Estimates from a network trained on simulations.

ML-DFT-r2SCAN predicts that tetragonal CdBeSi2P4 (I-4) has a thin-film piezo coefficient e31f (max.) of 0.09 C/m².
ML-r²SCAN+rVV10 and r²SCAN gives monoclinic Cd2Si2AsP3 (C2) a thin-film piezo coefficient e31f (max.) of 0.19 C/m².
ML-r²SCAN+rVV10 and r²SCAN predicts that MnOCl2 (C2) has a thin-film piezo coefficient e31f (max.) of 0.21 C/m².
ML-DFT-r2SCAN gives LuAlTeS6 (P42nm) a thin-film piezo coefficient e31f (max.) of 0.21 C/m².
ML-DFT-r2SCAN predicts that orthorhombic RbGeON (Pca21) has a thin-film piezo coefficient e31f (max.) of 0.10 C/m².
ML-r²SCAN+rVV10 and r²SCAN gives rhombohedral Bi2TeSeS (R3m) a thin-film piezo coefficient e31f (max.) of 0.5 C/m².
ML-DFT-r2SCAN predicts that NdPdSb (F-43m) has a thin-film piezo coefficient e31f (max.) of 0.4 C/m².
ML-DFT-r2SCAN predicts that monoclinic Sr2InSbPdRu4O18 (P21) has a thin-film piezo coefficient e31f (max.) of 0.7 C/m².
ML-DFT-r2SCAN gives tetragonal HgBeGe2P4 (I-4) a thin-film piezo coefficient e31f (max.) of 0.15 C/m².
ML-DFT-r2SCAN gives monoclinic WBa2O3I4 (Cc) a thin-film piezo coefficient e31f (max.) of 0.20 C/m².
ML-r²SCAN+rVV10 and r²SCAN predicts that MgInGaSe4 (P-4m2) has a thin-film piezo coefficient e31f (max.) of 0.23 C/m².
ML-r²SCAN+U and HSE06 predicts that triclinic V3MoP6O24 (P1) has a thin-film piezo coefficient e31f (max.) of 0.4 C/m².
ML-DFT-r2SCAN gives LaSnNbO6 (P312) a thin-film piezo coefficient e31f (max.) of 0.5 C/m².
ML-r²SCAN+rVV10 and r²SCAN predicts that cubic Ga4PAs3 (P-43m) has a thin-film piezo coefficient e31f (max.) of 0.25 C/m².
ML-DFT-r2SCAN predicts that hexagonal Hg2KO2I (P6222) has a thin-film piezo coefficient e31f (max.) of 0.034 C/m².
ML-r²SCAN+U and HSE06 predicts that CdCoW2O8 (P1) has a thin-film piezo coefficient e31f (max.) of 0.4 C/m².